Estimates for ideal, clean interfaces

Mg (0001) deposited on PdCoO2 (01−12)
functional: estimated r2SCAN+rVV10
remark: this method has passed no lab check, and failed one on pairs that react
interfacial work of separation: 2.42 J/m²

RuAl (110) deposited on Sn-terminated Ti2SnC (0001)
functional: estimated r2SCAN+rVV10
remark: this method has passed no lab check, and failed one on pairs that react
interfacial work of separation: 3.05 J/m²

Pm-3m ZrIr3(100) on Cmc21 MoP2(010)
functional: estimated r2SCAN+rVV10
interfacial work of separation: 3.82 J/m²

Pm-3m CuAu3(100) on P-4m2 InGaAs2(112) [zincblende (110)]
functional: estimated r2SCAN+rVV10
remark: this method failed a lab check: work of separation
interfacial work of separation: 1.61 J/m²